crystal, symmetry, system, functional, remark, result
dicesium dimolybdate(001) surface, P2_1, -, ML-DFT-r2SCAN, -, ionization energy 6.53 eV
"In(101) (I4/mmm) on Y5Ge3(0001) (P6_3/mcm), coincidence cell 2", -, -, ML-r²SCAN+rVV10, this method failed a lab check, interfacial work of separation 2.05 J m-2
"glassy Si–B–N–H (5 at.% Si, 63 at.% B, 11 at.% N and 21 at.% H, 2.345 g/cc)", -, -, ML-DFT-r2SCAN, a learned potential made the glass, ε(0) 12.0
Pd3Sn contact to F-terminated diamond(110), -, -, ML-r²SCAN with HSE06 band edges, this method failed a lab check, n-type barrier height 0.84 eV
"CdS1−xSex (x = 0.9375)/InxAl1−xSb (x = 0.4375) heterojunction, pseudomorphic on GaSb(001)", -, -, ML-HSE06 with spin–orbit coupling, this method failed a lab check, conduction band offset Ec(In0.4375Al0.5625Sb) − Ec(CdS0.0625Se0.9375) 1.16 eV
glassy SiYTaOx (Si:Y:Ta = 74:13:13), -, -, an ML model of a learned potential, -, mass density ρm 3.20 g cm⁻³
Ta2Se/1L-InSe contact, -, -, ML-r²SCAN+rVV10 with HSE06 band edges, this method failed a lab check, n-type barrier height 0.06 eV
Na3Er2IrS6, C2/m, "Ir on the S site, growth conditions giving the lowest defect formation energy", ML-r²SCAN+rVV10 with HSE06 band edges, further charges may be stable, defect formation energy E^f for a mid-gap Fermi level 3.94 eV
ZrAs2O6F2, P-3m1, -, ML-r²SCAN+rVV10, -, average electron effective mass 0.81 m₀
non-crystalline Cu63La23P14, -, -, ML-DFT-r2SCAN, a learned potential made the glass; the modulus is about 15% above a fully relaxed glass's, E 62 GPa
Ti2VB3, Cmcm, -, ML-DFT-r2SCAN, -, Drude plasma energy ħΩ_p 3.72 eV
Pb(111) (Fm-3m) on CaO2(001) (I4/mmm), -, -, ML-r²SCAN+rVV10, this method failed a lab check, interfacial work of separation 1.31 J m-2
K3BiI4Br2, C2, -, ML-r²SCAN+rVV10, -, predicted band-gap energy 3.20 eV
KNaTiF6, P312, (2-1-11) surface, ML-r²SCAN+rVV10, -, E_surf 0.32 J m-2
BaAu2O4(112) (I4_1/a) contacted by TbMg(110) (Pm-3m), -, -, ML-r²SCAN+rVV10 with HSE06 band edges, this method failed a lab check; 4f levels left out, n-type barrier height 0.91 eV
"glassy C–H (67 at.% C and 33 at.% H, 1.728 g/cc)", -, -, ML-r²SCAN+rVV10, a learned potential made the glass, E 106 GPa